Neural-network predictions for real and hypothetical materials (not calculations):

When a ZrSi2/InAlAs2(110) stack is calculated with ML-r2SCAN, the interface energy is 0.56 J/m². We ran ML-r2SCAN+rVV10 on W(110) on TiO2-ended SrTiO3(001) (cubic perovskite structure) (remark: this method failed a lab check) and found that its work of separation is 2.30 J/m². When Pnma Ni2Si(100) on Pmc21 AlGaN2(010) [wurtzite (10-10)] is calculated with ML-r2SCAN+rVV10 with HSE06 band edges (remark: this method failed a lab check), the electron barrier is 2.14 eV. When RbLiH2 (P-1) is calculated with ML-r2SCAN, the hole mass is 2.21 m_e.